Rough figures, taken from calculations and perturbed at random

Within approximate HSE06, a nearest-neighbor pair of an Y atom occupying a Hf site and Ti substituting for Hf in monoclinic HfO2 is found to have a binding energy of the complex formed via Ti_Hf(0) + Y_Hf(-1) → Ti_Hf–Y_Hf(-1) of 0.37 eV.